ML-r2SCAN+U gives YCoO₃ [Pnma] (T/K = 300) an isotopically pure lattice thermal conductivity of 12 W/(m K). ML-r²SCAN gives Sc₂SiO₅ [C2/c] (T/K = 300) an isotopically pure lattice thermal conductivity of 4 W/(m K). ML-r2SCAN+rVV10 gives Rb₃In₂I₉ [R3̄c] (T/K = 300) an isotopically pure lattice thermal conductivity of 0.24 W/(m K). ML-r²SCAN predicts that Cs3RbPa4Br12Cl4O4 [P-1] (at 300 K) has an isotopically pure lattice thermal conductivity of 0.28 W/(m K). ML-r²SCAN gives Ge₂BP [I4̄2d] a mean lattice thermal conductivity with one isotope of each element at 300 K by the Boltzmann equation in r2SCAN of 104 W/(m K). ML-r²SCAN predicts that Ra₂NiWO₆ [P3̄m1] (T/K = 300) has an isotopically pure lattice thermal conductivity of 4 W/(m K). ML-r²SCAN predicts that MgF2 [Pbca] (at 300 K) has an isotopically pure lattice thermal conductivity of 10 W/(m K). ML-r²SCAN gives MgAl₂SnN₄ [I4̄2m] a mean lattice thermal conductivity with one isotope of each element at 300 K by the Boltzmann equation in r2SCAN of 74 W/(m K). ML-r²SCAN gives SrCu(SeO4)2 [P-1] (at 300 K) an isotopically pure lattice thermal conductivity of 1.6 W/(m K). ML-r²SCAN predicts that Rb₄CeSn₃Ge₃O₁₆ [P2/c] (temperature: 300) has a mean lattice thermal conductivity with one isotope of each element at 300 K by the Boltzmann equation in r2SCAN of 2.1 W/(m K). ML-r²SCAN gives Y₄Hf₃O₁₂ [P1̄] a mean lattice thermal conductivity with one isotope of each element at 300 K by the Boltzmann equation in r2SCAN of 6 W/(m K). ML-r²SCAN gives Ho₂Si₂O₇ [P1̄] (T/K = 300) an isotopically pure lattice thermal conductivity of 1.9 W/(m K). ML-r²SCAN predicts that Ba₂AgO₂Cl [R3̄m] (T/K = 300) has an isotopically pure lattice thermal conductivity of 3.1 W/(m K). ML-r²SCAN predicts that MgMn₂O₈ [P3̄m1] (T/K = 300) has an isotopically pure lattice thermal conductivity of 2.7 W/(m K). ML-r²SCAN gives Mg₄Te₃O [Pmm2] a mean lattice thermal conductivity with one isotope of each element at 300 K by the Boltzmann equation in r2SCAN of 5 W/(m K). ML-r2SCAN+rVV10 predicts that K6Na3GaSb4 [P63/mmc] (at 300 K) has an isotopically pure lattice thermal conductivity of 0.8 W/(m K). ML-r2SCAN+U gives Ag₂Bi₄O₇ [Cc] (T/K = 300) an isotopically pure lattice thermal conductivity of 0.8 W/(m K). ML-r2SCAN+rVV10 gives SbSeI [Pnma] (T/K = 300) an isotopically pure lattice thermal conductivity of 1.1 W/(m K). ML-r²SCAN gives LiFeAlH₆ [R3] (T/K = 300) an isotopically pure lattice thermal conductivity of 8 W/(m K). ML-r²SCAN gives Sr₂CaLa₂Ge₃O₁₂ [P1] a mean lattice thermal conductivity with one isotope of each element at 300 K by the Boltzmann equation in r2SCAN of 2.0 W/(m K). ML-r2SCAN+rVV10 predicts that Ca2Al2Se5 [P-3m1] has a mean lattice thermal conductivity with one isotope of each element at 300 K by the Boltzmann equation in r2SCAN of 8 W/(m K). ML-r²SCAN gives K₃Lu₁₃Si₂Te₂O₃₁ [P6₃mc] (T/K = 300) an isotopically pure lattice thermal conductivity of 2.5 W/(m K). ML-r²SCAN predicts that CaB₂C₁₄ [Cmm2] (T/K = 300) has an isotopically pure lattice thermal conductivity of 66 W/(m K). ML-r²SCAN gives CuSi₂N₃ [Cc] (T/K = 300) an isotopically pure lattice thermal conductivity of 21 W/(m K).